These calculated values have been blurred a little, so none is exact

formula	system	theory	remark	result
anatase TiO2	chlorine interstitial migration, charge state +1	approximate HSE06	-	migration energy in the (0 0 1) plane 0.64 eV
rhombohedral YOF	cobalt interstitial migration, charge state +1, unpaired electrons: 2	approximate HSE06	In r2SCAN the search met a form with two or more host atoms on other elements' sites, 1.6 eV under the path's top	migration energy in the (0 0 1) plane 2.28 eV
corundum Al2O3	indium interstitial migration, charge state +1	approximate r2SCAN	-	E_mig along [0 0 1] 1.24 eV
garnet Y3Al5O12	diffusion of the N_O-V_O complex, charge state -1	approximate HSE06	At the highest saddle the closed shell isn't the lowest electronic state	E_mig along [1 -1 -1] 3.48 eV